Calculated results with some random noise added

Within approximate HSE06, the Al_Hf defect in monoclinic hafnium dioxide (P2₁/c) (remark: the host may rearrange around Al_Hf(+1)) is found to have a donor ionization energy (0/+1) of 5.21 eV.